# Output of a DFT surrogate (not calculations)

Calculations on Al2WCoB3 (Cmcm, No. 63) with ML-r²SCAN yield an abs((N_↑ − N_↓)/(N_↑ + N_↓)) at EF of 2.0 %.